ML estimates for materials that may not exist.

| Compound | Space group | System | Method | Remark | Transition level below conduction band (+1/0) [eV] |
|---|---|---|---|---|---|
| CuIn2Sb2O9 | Cmc21, No. 36 | V_Sb center | ML-HSE06 hybrid DFT | further charges may be stable | 1.69 |